Predictions of a model fitted to DFT for real and hypothetical materials (not first-principles results):

amorphous B49H38Si13 at 2.141 g/cm³ by ML-r2SCAN+rVV10 (remark: a learned potential made the glass) => formation energy 0.2 eV/atom
melt-quenched amorphous 79.6SiO2-7.5K2O-12.9BaO (mol%) by ML-r2SCAN+rVV10 (remark: a learned potential made the glass) => formation energy -3.0 eV/atom
amorphous As32Sn2Te66 by ML-r2SCAN+rVV10 (remark: a learned potential made the glass) => formation energy 0.1 eV/atom
a-Fe50Co36Hf14 by ML-DFT-r2SCAN (remark: a learned potential made the glass) => formation energy 0.0 eV/atom
amorphous Ge49Zn43S8 oxide by ML-r2SCAN+rVV10 (remark: a learned potential made the glass) => formation energy -1.7 eV/atom
melt-quenched amorphous Si11C63H26 (ρ = 2.333 g/cm³) by ML-r2SCAN+rVV10 (remark: a learned potential made the glass) => formation energy 0.3 eV/atom
amorphous Zr65Mg35 by ML-DFT-r2SCAN (remark: a learned potential made the glass) => formation energy 0.1 eV/atom
melt-quenched amorphous 62.4ZrO2-30.1HfO2-7.5La2O3 (mol%) by ML-r2SCAN+rVV10 (remark: a learned potential made the glass) => formation energy -3.7 eV/atom
melt-quenched amorphous Ge51S20Te29 by ML-r2SCAN+rVV10 (remark: a learned potential made the glass) => formation energy 0.0 eV/atom
melt-quenched amorphous Si25C47H28 (ρ = 2.078 g/cm³) by ML-r2SCAN+rVV10 (remark: a learned potential made the glass) => formation energy 0.2 eV/atom
melt-quenched amorphous As41Bi26Se33 by ML-r2SCAN+rVV10 (remark: a learned potential made the glass) => formation energy -0.1 eV/atom
melt-quenched amorphous Ba34Sb24Se33S9 by ML-r2SCAN+rVV10 (remark: a learned potential made the glass) => formation energy -1.2 eV/atom